Approximate values from a learned model for possibly hypothetical materials

Formula	Symmetry	Case	Functional	Remark	Result
K6Fe3(PO4)4	I-43d	-	ML-r²SCAN+U	-	shear modulus μ 28.2 GPa
amorphous Sb46Ge15Si12Se27	-	-	an ML model of a learned potential	-	mass density 5.01 g/cc
Th-Al compound ThAl2	P4/nmm	(100) face	ML-r²SCAN+rVV10	-	surface formation energy 1.61 J m⁻²
amorphous Si72Sc28 oxynitride with 38% N	-	-	ML-HSE	a learned potential made the glass	estimated band gap including tail states 4.19 eV
Sn2ZnGeTeS3	Cm	(010) surface, from the bulk band edges	ML-r²SCAN	-	E_vac − E_VBM 4.83 eV
lithium manganese tin oxide (Li2MnSnO4)	Cmm2	-	ML-r²SCAN+U	-	compression modulus 90 GPa
ordered Mg0.2Zn0.8S	Imm2	-	ML-r²SCAN and r²SCAN+rVV10	-	electronic part of the relative permittivity (εel) 5.05
Y3SbTe6	Cmc2_1	antimony-on-yttrium antisite defect (Sb_Y)	ML-HSE	further charges may be stable	(+1/0) CTL above the VBM 0.05 eV